Wherever a method is named below, the value is a machine-learned estimate of what it would give, not a calculation or measurement. Some random noise has been added.

Q: What is the estimated DFT-HSE06 pair binding energy (neutral charge states, negative if unbound) for the Bi_S substitutional defect adjacent to cobalt occupying one Mo site in ML MoS$_2$? A: about 1.9 eV.
Within estimated DFT-HSE06, the binding energy of the complex (neutral defects, > 0 is attractive) for a zinc–sulfur defect pair (Zn_i–S_N) in β-trisilicon tetranitride (P63/m, No. 176) comes to 0.80 eV.
For a vacant zirconium site adjacent to an arsenic substitutional on zirconium (Va_{Zr}–As_{Zr}) in zirconium silicate (ZrSiO4) (I4_1/amd), the estimated DFT-HSE06 binding energy (positive if they attract) (between neutral defects) is 4.4 eV.
Estimated DFT-HSE06 predicts the binding energy (positive if they attract) (between neutral defects) for the In_Ce-Pt_Ce associate in fluorite CeO2 to be about 0.3 eV.
The estimated DFT-HSE06 functional places the neutral binding energy (referenced to the two isolated neutral defects, positive if pairing is favoured) for an added ruthenium atom on top of the layer and the bismuth-on-W substitution in adjacent positions in the ML WS$_2$ lattice at 4.9 eV.
Going by estimated DFT-HSE06, the association energy (neutral pair from neutral constituents, positive means attraction) for a vacancy of Al next to Sb on N's site in wurtzite AlN (P63mc) should be about 8.0 eV.
The estimated DFT-HSE06 functional places the binding energy (separated minus paired, all defects neutral) for the yttrium-on-W substitution adjacent to an added oxygen atom on top of the layer in ML WS$_2$ at about 0.8 eV.
Within the estimated DFT-HSE06 approximation, the binding energy (positive if they attract) (between neutral defects) for a calcium vacancy defect neighboring bromine on the fluorine site (v_Ca–Br_F) in cubic calcium difluoride takes the value 2.90 eV.
The estimated DFT-HSE06 functional places the defect-pair binding energy for a complex of a single cobalt atom replacing Mo and phosphorus occupying one Se site at nearest-neighbour separation in ML MoSe$_2$ (remark: all defects neutral) at about 1.2 eV.
In this work, the association energy for neutral defects (positive if bound) for interstitial Co next to interstitial Mn in theta-Al2O3 (C2/m) at the estimated DFT-HSE06 level is about 2.39 eV.
